Machine-learning estimates, not calculations

hexagonal GaN, Mo_Ga-V_N pair by ML-predicted DFT-HSE06 (remark: shallow levels aren't counted) -> (3+/2+) level relative to the valence band maximum 0.85 eV